KBa9NbBi4S6 (space group No. 62) by ML-DFT (r2SCAN) -> isotropic average of the lattice thermal conductivity tensor at 300 K without isotopic disorder (phonon Boltzmann equation, r2SCAN meta-GGA) 0.9 W/(m K)
Pb3TiO5 (space group No. 1), temp. 300 K by ML-DFT (r2SCAN) -> monoisotopic lattice thermal conductivity 1.2 W/(m K)
K6TlTe4Cl (space group No. 186), temp. 300 K by ML-r²SCAN+rVV10 -> monoisotopic lattice thermal conductivity 0.4 W/(m K)
AgMn(PO4)2 (space group P-1), at 300 K by ML-r²SCAN+U -> monoisotopic lattice thermal conductivity 5 W/(m K)
K2GaNi2BSe6 (space group No. 4), temp. 300 K by ML-r²SCAN+rVV10 -> monoisotopic lattice thermal conductivity 0.8 W/(m K)
YRhB2O6 (space group No. 2), temp. 300 K by ML-DFT (r2SCAN) -> monoisotopic lattice thermal conductivity 12 W/(m K)
SrCa2Mg2ZrS7 (space group No. 15), temp. 300 K by ML-DFT (r2SCAN) -> monoisotopic lattice thermal conductivity 2.6 W/(m K)
CuInO2 (space group R-3m), temperature: 300 by ML-DFT (r2SCAN) -> isotropic average of the lattice thermal conductivity tensor at 300 K without isotopic disorder (phonon Boltzmann equation, r2SCAN meta-GGA) 32 W/(m K)
Mg3BeS4 (space group No. 1), temperature: 300 by ML-r²SCAN+rVV10 -> isotropic average of the lattice thermal conductivity tensor at 300 K without isotopic disorder (phonon Boltzmann equation, r2SCAN meta-GGA) 16 W/(m K)
LiTl2AlCl6 (space group Fm-3m), at 300 K by ML-DFT (r2SCAN) -> monoisotopic lattice thermal conductivity 0.7 W/(m K)
MoWN4 (space group No. 223), temperature: 300 by ML-r²SCAN+rVV10 -> isotropic average of the lattice thermal conductivity tensor at 300 K without isotopic disorder (phonon Boltzmann equation, r2SCAN meta-GGA) 8 W/(m K)
YAgTe2 (space group P-421m), at 300 K by ML-DFT (r2SCAN) -> monoisotopic lattice thermal conductivity 1.1 W/(m K)